Surrogate-model predictions

Q: What does ML-predicted r2SCAN give for N diffusing interstitially in tetragonal ZrO$_2$ (P4$_2$/nmc, #137) (tetragonal, 1+ charge state)?
A: The migration barrier is 1.34 eV.

Task: estimate the estimated HSE06 result for Na on Zn's site next to Se on S's site in zinc-blende ZnS (F-43m) (remark: shallow levels aren't counted).
Answer: trap level E$_t$ − E$_v$ (+/0) 0.1 eV

Task: estimate the ML-predicted HSE06 result for the O self-interstitial next to As on the Zr site in monoclinic HfZrO$_4$ (Pc, #7) (ordered alloy).
Answer: pairing energy (neutral pair from neutral constituents, > 0 is attractive) 1.47 eV

Q: What does estimated HSE06 give for a Co interstitial next to Mo on the Si site in tetragonal ZrSiO$_4$ (I4$_1$/amd, #141)?
A: The pairing energy ((Mo$_{Si}$–Co$_{i}$)$^{••}$ from Mo$_{Si}^{•}$ + Co$_{i}^{•}$, > 0 is attractive) is 0.03 eV.

Q: What does ML-estimated HSE06 give for Ca diffusing interstitially in cubic Sc$_2$O$_3$ (Ia$\bar{3}$, #206) (bixbyite, 2+ charge state)?
A: The migration barrier is 1.8 eV.

Task: estimate the surrogate HSE06 result for Se-vacancy-assisted migration of Se-site S in ZnSe (neutral charge state).
Answer: migration barrier 2.27 eV

Q: What does ML-predicted HSE06 give for a K interstitial next to a Co interstitial in monoclinic HfO$_2$ (P2$_1$/c, #14)?
A: The pairing energy ((Co$_{i}$–K$_{i}$)′′ from Co$_{i}$′ + K$_{i}$′, > 0 is attractive) is 0.28 eV.

Q: What does surrogate HSE06 give for a N interstitial next to substitutional Si in Ge?
A: The pairing energy (neutral pair from neutral constituents, > 0 is attractive) is 0.49 eV.

Task: estimate the estimated HSE06 result for the O self-interstitial next to B on the Si site in α-quartz SiO$_2$ (remark: shallow levels aren't counted).
Answer: trap level E$_t$ − E$_v$ (-/3-) 5.49 eV

Task: estimate the estimated HSE06 result for C on Ga's site next to Ga on N's site in wurtzite GaN (P63mc).
Answer: pairing energy ((C$_{Ga}$–Ga$_{N}$)$^{•••}$ from C$_{Ga}^{•}$ + Ga$_{N}^{••}$, > 0 is attractive) 2.3 eV

Q: What does surrogate HSE06 give for Mg on the Ga site next to Cu on the Ga site in GaAs (remark: shallow levels aren't counted)?
A: The trap level E$_t$ − E$_v$ (2-/3-) is 0.86 eV.

Task: estimate the ML-predicted r2SCAN result for Ti-vacancy-assisted migration of Ti-site Sr in orthorhombic TiSi$_2$ (Fddd, #70) (C54).
Answer: migration barrier 3.8 eV

Task: estimate the ML-HSE06 result for a vanadium interstitial next to substitutional La in Si.
Answer: pairing energy (E$_F$ = E$_v$ + E$_g$/2, > 0 is attractive) 1.23 eV

Task: estimate the estimated r2SCAN result for S migration by the interstitial mechanism in AlN (P63mc) (wurtzite, charge +2).
Answer: migration barrier 1.65 eV

Task: estimate the estimated HSE06 result for Mo migration by the vacancy mechanism in SiC (F-43m) (3C, on C's site, paired with a vacancy of C, charge 0).
Answer: migration barrier 5.54 eV

Q: What does ML-HSE06 give for O-vacancy-assisted migration of O-site As in rhombohedral Al$_2$O$_3$ (R$\bar{3}$c, #167) (corundum, 1+ charge state)?
A: The migration barrier is 2.96 eV.